These calculated values have been blurred a little, so none is exact.

Approximate HSE06 puts the (0/2−) transition level above the valence band for a pair made of an interstitial hydrogen atom and an interstitial hydrogen atom (H$_\text{i}$–H$_\text{i}$) in bixbyite Y$_{2}$O$_{3}$ at 3.44 eV.
Next is Al migration by the interstitial mechanism in HfO2 (Pca21, polar orthorhombic, charge +1), where approximate HSE06 puts the migration energy barrier along the [0 0 1] direction at 2.68 eV.
With exchange and correlation described by approximate r2SCAN, the E$_{rel}$ (Ge site, Si$_{0.25}$Ge$_{0.75}$ interior, main interface site = 0) for substitutional Tl on Ge or Si sites at the Ge/Si$_{0.25}$Ge$_{0.75}$(001) interface (1.59×10¹⁴ atoms/cm²) (remark: the alloy is an ordered stand-in) is 0.15 eV.
With exchange and correlation described by approximate r2SCAN, the Gibbs free energy of grain boundary segregation for S in Pd at 700 K is -1.1 eV.
Checked the approximate r2SCAN 3D migration energy barrier E$_{m}$ for diffusion of boron-site iron via boron vacancies in zinc-blende BAs (F$\bar{4}$3m, -3 charge state, unpaired electrons: 1) (remark: If the spin changes on the way, to 3 unpaired electrons, the barrier in r2SCAN could be as low as 2.51 eV; In HSE06 the form with 3 unpaired electrons is 0.38 eV lower, and its own barrier is 2.86 eV; In r2SCAN, in the smaller cell, this record's own spin lies at only 2.30 eV at the highest saddle of the path with 3 unpaired electrons) and got about 2.87 eV.
In this work, the energy at the substitutional site in the third Si atomic layer relative to the main interface site for a substitutional P impurity (Ge or Si site) at the Ge-on-Si(001) interface (1.69×10¹⁴ atoms/cm²) at the approximate r2SCAN level is -0.01 eV.
What does approximate HSE06 give for the binding energy of the complex (isolated defects minus complex) for neutral pair from neutral constituents of a pair made of an interstitial iron atom and a substitutional germanium impurity (Fe$_\text{i}$–Ge$_\text{Si}$) in c-Si? 0.1 eV.
